Machine-learning estimates, not calculations

{"compound": "polar orthorhombic HfO2", "space_group": "Pca21", "system": "complex of Cd replacing a Hf atom and interstitial Cu", "method": "surrogate HSE06", "energy released by the reaction Cd_Hf(-2) + Cu_i(+2) → Cd_Hf–Cu_i(0) [eV]": 1.37}